Machine-learning estimates, not calculations

When a substitutional P impurity paired with an interstitial Li atom in diamond cubic Si in Fd-3m is calculated with surrogate HSE06, the pairing energy for P_Si^• + Li_i^• -> (P_Si-Li_i)^•• (energy cost of separating the pair) is -0.55 eV.
When an interstitial Be atom paired with an interstitial K atom in monoclinic O2Zr is calculated with estimated HSE06, the pairing energy for Be_i′′ + K_i^• -> (Be_i-K_i)′ (energy cost of separating the pair) is 0.88 eV.
When Sc at the Si position paired with an interstitial H atom in α-quartz O2Si in P3221 is calculated with ML-predicted HSE06, the pairing energy for Sc_Si′ + H_i′ -> (Sc_Si-H_i)′′ (energy cost of separating the pair) is -0.54 eV.
When K at the Ga position paired with P at the Ga position in wurtzite GaN is calculated with surrogate HSE06, the pairing energy for Fermi energy at the valence band edge (energy cost of separating the pair) is 0.64 eV.
We ran surrogate HSE06 on an O vacancy paired with an interstitial N atom in β-Ga2O3 in C2/m (remark: shallow levels aren't counted) and found that its (3+/+) transition level above the valence band is 1.16 eV.
We ran estimated HSE06 on antisite Hf on the O sublattice paired with a Hf vacancy in ordered Hf0.5Zr0.5O2 in Pc (an ordered alloy) and found that its pairing energy for Hf_O′ + V_Hf′′′′ -> (Hf_O-V_Hf)′′′′′ (energy cost of separating the pair) is 1.25 eV.
When Cu on Hf's site next to Nb on Hf's site in HfO2 in Pca21 is calculated with estimated HSE06, the pairing energy for neutral defects (energy cost of separating the pair) is 3.35 eV.
When P on Ge's site next to Te on O's site in α-quartz GeO2 in P3121 is calculated with ML-HSE06, the pairing energy for neutral defects (energy cost of separating the pair) is 0.43 eV.
When Cl on N's site next to a vacancy of Al in wurtzite AlN in P63mc is calculated with ML-estimated HSE06, the pairing energy for Cl_N^•• + V_Al′ -> (Cl_N-V_Al)^• (energy cost of separating the pair) is 3.56 eV.
We ran surrogate r2SCAN on the vanadium–vacancy pair moving on the Si sublattice in 4H-CSi in P63mc (q=-2) and found that its migration barrier is 3.62 eV.
We ran surrogate HSE06 on C at the Zr position paired with a Zr vacancy in zircon-type O4SiZr (remark: shallow levels aren't counted) and found that its (+/0) donor level above the valence band is 0.97 eV.
We ran ML-predicted HSE06 on Ta on In's site next to a vacancy of In in bixbyite In2O3 in Ia-3 (remark: shallow levels aren't counted) and found that its (2+/−) transition level above the valence band is 1.45 eV.
When As at the O position paired with B at the In position in GaInO4Zn in P2/m (an ordered alloy) is calculated with estimated HSE06, the pairing energy for As_O^× + B_In^× -> (As_O-B_In)^× (energy cost of separating the pair) is 1.35 eV.
We ran ML-HSE06 on La on Ge's site next to Si on Ge's site in diamond-cubic Ge in Fd-3m and found that its pairing energy for La_Ge^• + Si_Ge^× -> (La_Ge-Si_Ge)^• (energy cost of separating the pair) is 0.21 eV.
We ran ML-predicted HSE06 on Fe at the Al position paired with Ge at the Al position in sapphire (Al2O3) (remark: shallow levels aren't counted) and found that its (2−/3−) triple acceptor level above the valence band is 7.68 eV.
We ran ML-r2SCAN on S_i migration in wurtzite BeO in P63mc (q=0) and found that its migration barrier is 1.4 eV.